Formula, Symmetry, System, Method, Surface energy [J/m²]
Sr3Ce2HfP6(40-1) surface, "C2/m, #12", -, ML-r2SCAN+rVV10, 0.9
MnRu4Al3(013) surface, "Pmmm, #47", -, ML-r2SCAN, 2.5
AgMgInSe3(101) surface, "C2221, #20", -, ML-r2SCAN+rVV10, 0.5
La2AuP2O(100) surface, "C2/m, #12", -, ML-r2SCAN, 0.8
ZrAl2CuPd4Pt8, Cmmm, (111) surface, ML-r2SCAN, 2.0
Na2Ra3Sr3Ca2B6N12(01-12) surface, "R-3m, #166", -, ML-r2SCAN, 0.9
Co3Ni2Pt4, Cm, (100) surface, ML-r2SCAN, 2.0
Sr2PtPd2Ge3(11-1) surface, "C2/c, #15", -, ML-r2SCAN, 0.9
Pb2SnMoO6, Fm-3m, (210) surface, ML-r2SCAN, 0.7
Ca3Rh2Bi3, Cmcm, (021) surface, ML-r2SCAN, 0.7
LaAlO3(001) surface, "I4/mcm, #140", -, ML-r2SCAN, 1.8
Er2Te4O11(101) surface, "C2/c, #15", -, ML-r2SCAN, 0.5
Sn3Se2S(0001) surface, "P-3m1, #164", -, ML-r2SCAN+rVV10, 0.3
CuAu6In(331) surface, "Fm-3m, #225", -, ML-r2SCAN, 0.9
Ni2UGaTe4, P21, (11-1) surface, ML-r2SCAN+rVV10, 0.5
K2ScCrS4(101) surface, "P2/m, #10", -, ML-r2SCAN, 0.5
CuCoHfS4(011) surface, "Imma, #74", -, ML-r2SCAN, 0.8
Mg3Al2Ge3(210) surface, "Pnma, #62", -, ML-r2SCAN, 0.7
HgCrO4(011) surface, "Pnma, #62", -, ML-r2SCAN+U+rVV10, 0.5
Ac2GeAt2(10-14) surface, "R-3m, #166", -, ML-r2SCAN+rVV10, 0.4
Li2ZnBe3Sc2O8(112) surface, "P-4, #81", -, ML-r2SCAN, 1.3
Re3Ni, P63/mmc, (10-10) surface, ML-r2SCAN, 3.0
RuN(10-1) surface, "C2/m, #12", -, ML-r2SCAN+rVV10, 1.8
BaNiSb(107) surface, "I41md, #109", -, ML-r2SCAN, 0.7
BeAl3N3Te(110) surface, "Pmn21, #31", -, ML-r2SCAN, 1.2
LiZnP(013) surface, "Pnma, #62", -, ML-r2SCAN, 0.6
Sc4PdCu2Ag(01-18) surface, "R-3m, #166", -, ML-r2SCAN, 1.3
CaPb(CO3)2(11-3) surface, "P21/c, #14", -, ML-r2SCAN, 0.4
PdAlO4(010) surface, "Cmmm, #65", -, ML-r2SCAN, 0.7
half-Heusler HfPtSn(111) surface, -, -, ML-r2SCAN, 1.9
Au6SnGe3Si6P12, R3m, (11-20) surface, ML-r2SCAN, 0.9
Zn15NiO16(001) surface, "Cm, #8", -, ML-r2SCAN, 1.1